These calculated values have been blurred a little, so none is exact.

We report the approximate HSE06 + SOC electron barrier from the first layer into the second for an In$_{x}$Al$_{1-x}$As (x = 0.1875)/In$_{0.3125}$Ga$_{0.6875}$As$_{0.5625}$P$_{0.4375}$ heterostructure, strained to GaAs (001) as -0.2 eV.
Using approximate DFT-HSE06, we find that the migration barrier (in all three dimensions) for argon interstitial migration in zincblende TeZn (No. 216, neutral) is about 1.2 eV.
Method: approximate DFT-HSE06; property: binding energy (positive if they attract) (Al_Ga(0) + Fe_Ga(0) → Al_Ga–Fe_Ga(0)); structure: the iron-aluminum pair (Fe$_{\mathrm{Ga}}$–Al$_{\mathrm{Ga}}$) in monoclinic Ga$_{2}$O$_{3}$; value: about 0.13 eV.
[approximate DFT-r2SCAN] The lowest energy found relative to the nearest pair (charge +2, 2.95 Å apart) for Ge on C's site next to S on C's site in C (Fd-3m) is about -1.12 eV.
Our approximate DFT-HSE06 estimate of the segregation energy (from the interior of Si0.25Ge0.75) for H_i at the Ge/Si$_{0.25}$Ge$_{0.75}$(001) heterointerface (1.59×10¹⁴ cm⁻²) (remark: the alloy is an ordered stand-in) is 0.14 eV.
Evaluating the conduction offset (film less substrate) for tetragonal TeO$_{2}$(110)/orthorhombic Ba$_{2}$ZnAs$_{2}$(110) with approximate r2SCAN+rVV10 with HSE06 band edges gives 0.9 eV.
With exchange and correlation described by approximate DFT-r2SCAN, the transition level above valence band (+2/0) for the hydrogen-germanium pair (H$_{\mathrm{i}}$–Ge$_{\mathrm{Al}}$) in alpha-Al$_{2}$O$_{3}$ is 3.95 eV.
Entry for the vacancy-magnesium pair (V$_{\mathrm{N}}$–Mg$_{\mathrm{Ga}}$) in alpha-GaN: approximate DFT-r2SCAN lowest energy found relative to the nearest pair (charge +2, 3.74 Å apart) = about 0.42 eV.
Approximate r2SCAN+rVV10 predicts the work of separation for Li(110) on a ScN(001) substrate (remark: this method failed its lab check) to be about 1.4 J/m².
Approximate HSE06 + SOC puts the hole barrier from the first layer into the second for an AlP$_{1-x}$Sb$_{x}$ (x = 0.125)/AlAs$_{1-x}$P$_{x}$ (x = 0.4375) heterostructure, strained to GaP (001) at about 0.14 eV.
This section concerns S replacing N at the interface between Al$_{0.25}$Ga$_{0.75}$N and the GaN(0001) substrate (2.85×10¹⁴ cm⁻²), whose segregation energy (from the interior of Al0.25Ga0.75N) in approximate DFT-HSE06 is -0.16 eV.
Within the approximate DFT-r2SCAN approximation, the energy relative to the main interface site (in place of Si, in the interior of Si) for a substitutional Pb impurity (Ge or Si site) at the Si$_{0.5}$Ge$_{0.5}$-on-Si(111) interface (1.95×10¹⁴ cm⁻²) (remark: the alloy is an ordered stand-in) takes the value about 0.07 eV.
Modelling O in place of P at the interface of In0.5Al0.5P on In0.5Ga0.5P(001) (1.55×10¹⁴ per cm²) with approximate DFT-HSE06, one finds that the segregation energy (from the interior of In0.5Ga0.5P) is -0.83 eV.
The approximate r2SCAN+rVV10 with HSE06 band edges prediction for the valence offset (film less substrate) of P63/mmc SrCuAs(0001) on R-3m Sb2Te2Se(0001) is 0.33 eV.
With the approximate DFT-HSE06 functional, the binding energy (positive if they attract) (Na_Zn(-1) + S_O(+2) → Na_Zn–S_O(+1)) for Na on Zn's site next to S on O's site in wurtzite ZnO (P63mc) (remark: a level of Na_Zn may be missing; the host may rearrange around S_O(+2)) works out to 1.14 eV.
